# Surrogate-model predictions for real and hypothetical materials (not simulated directly)

According to ML-DFT-r2SCAN, CaW₂TeO₉ (P2₁, #4) has a first-moment Debye temperature of 717 K.
At the ML-r2SCAN+rVV10 level, La2BeSb4 (P-4m2) shows a net magnetization of 0.000 μB per atom.
According to ML-DFT-r2SCAN, Sr₃YMg₇NbGe₅ (Pmm2, #25) has an average sound speed v_avg of 3.30 km/s.
At the ML-r2SCAN+SOC level, BaCa(BN3)F (Cm) shows a valence-band spin splitting of 0.22 meV.
According to ML-DFT-r2SCAN, Ta₅Ru (C2/m, #12) has a largest intraband plasma frequency of 6.51 eV.
At the ML-DFT-r2SCAN level, V₆NiRu₅ (Immm, #71) shows a first (lowest) plasmon energy of 11.0 eV.
At the ML-DFT-r2SCAN level, Sc₆MnAl₂ (P-62m, #189) shows an absorptive part of the interband relative permittivity at 5 eV of 6.13.
At the ML-DFT-r2SCAN level, TlHBr₂ (I4/mcm, #140) shows a r2SCAN band gap without spin-orbit coupling of 2.40 eV.
At the ML-r2SCAN+rVV10 level, CsCuGaAt5 (P3) shows an average phonon frequency ⟨ω⟩ of 78 cm^-1.
According to ML-r2SCAN shifted to the HSE06 gap, Sr₂ScCu₂NbO₈ (I4/mcm, #140) has a νd of 11.0.
According to ML-DFT-r2SCAN, C₁₀H₁₆N₂Se₂ (Fmm2, #42) has a r2SCAN band gap without spin-orbit coupling of 3.06 eV.
At the ML-DFT-r2SCAN level, Ag₂CoHfS₄ (I-42m, #121) (at 300 K) shows an anharmonic phonon line width in % of frequency (heat-capacity-weighted average) of 5.10.
At the ML-DFT-r2SCAN level, Sr₉Sc₃Tl₆Pd₂₆Pt₉ (C2/m, #12) shows a SOC-corrected formation energy of -0.61 eV/atom.
According to ML-r2SCAN+U, SrCo2Mn2O8 (C2/m) has a maximum local magnetic moment of 2.65 μB.
At the ML-DFT-r2SCAN level, SrPdAsO₆ (P312, #149) shows an ε′(633 nm) of 4.0.
At the ML-DFT-r2SCAN level, NbIr₅Ga₄ (Fm-3m, #225) shows a C11 of 344 GPa.